Surrogate-model predictions

Compound & Space group & Case & Functional & Remark & Result \\
\hline
monoclinic Ga2O3 & - & (Ni(i) + Na(i)) complex & surrogate HSE06 & - & pair binding energy ((Na(i)–Ni(i))⁺² from Na(i)⁺¹ + Ni(i)⁺¹, energy released on pairing) -0.32 eV \\
ZnO & - & (Cr(i) + Fe(Zn)) complex & ML-predicted HSE06 & shallow levels aren't counted & ε(+3/+2) − E_v 0.52 eV \\
GaAs & - & tantalum interstitial migration, q=+2 & ML-estimated HSE06 & - & migration barrier 1.88 eV \\
rutile SnO2 & - & (I(O) + F(O)) complex & estimated HSE06 & - & pair binding energy ((F(O)–I(O))⁺² from F(O)⁺¹ + I(O)⁺¹, energy released on pairing) -0.07 eV \\
GaN & - & vanadium interstitial defect adjacent to an yttrium-for-gallium substitution & ML-estimated HSE06 & - & pair binding energy ((Y(Ga)–vanadium(i))⁺² from Y(Ga)⁰ + vanadium(i)⁺², energy released on pairing) 0.27 eV \\
2H-WS2 & #194 & (Se(S) + Br(S)) complex & estimated HSE06 & - & pair binding energy ((Br(S)–Se(S))⁺¹ from Br(S)⁺¹ + Se(S)⁰, energy released on pairing) -0.06 eV \\
ZnGaInO4 & #10 & (Sn(Ga) + Nb(Ga)) complex, ordered alloy phase & ML-HSE06 & shallow levels aren't counted & ε(+2/+1) − E_v 2.98 eV \\
4H-SiC & #186 & (Al(Si) + Ag(Si)) complex & estimated HSE06 & - & pair binding energy ((Ag(Si)–Al(Si))⁻³ from Ag(Si)⁻² + Al(Si)⁻¹, energy released on pairing) -0.65 eV \\
ZnSe & - & zirconium–vacancy pair moving on the zinc sublattice, q=0 & ML-predicted r2SCAN & - & migration barrier 1.59 eV \\
diamond-cubic Ge & Fd-3m & interstitial Fe next to interstitial Ni & ML-estimated HSE06 & shallow levels aren't counted & ε(+1/0) − E_v 0.46 eV \\
anatase TiO2 & #141 & (Y(Ti) + Ag(Ti)) complex & ML-predicted HSE06 & - & pair binding energy (E_F at the CBM, energy released on pairing) -0.2 eV \\
Si & - & (Li(i) + B(Si)) complex & ML-predicted HSE06 & - & pair binding energy (E_F at the VBM, energy released on pairing) 0.34 eV \\